Estimates, from a fitted model

Columns: ML-estimated dielectric constant; ML-estimated melting point [kelvin]
Na7H15Ru2 = 7.9 724
GdB4Bi3O12 = 17.5 1297
Ba4Zr0.08Hf0.92Ti3O12 = 124 1984
Ca2ScFeS5 = 15.2 1536
Ba4ErEu3O10 = 20.1 2158
Sr2HoNbO6 = 28.3 2695
SrTiC3O9 = 10.1 1071
Mo0.025Ti0.225Zr0.25Hf0.25Sn0.25O2 = 28.4 1967
SrHfSn3O9 = 16.6 2120
K0.99Rb0.01CoF3 = 6.8 1231
Ca2NiSi2O7 = 11.4 1798
BaZr(PbO3)3 = 22.7 1580
BaHgB2O5 = 8.9 1119
K2MoSeS6 (P213) = 8.3 730
NaO2Tb = 13.3 2174
Li2CuTiO4 = 16.0 1454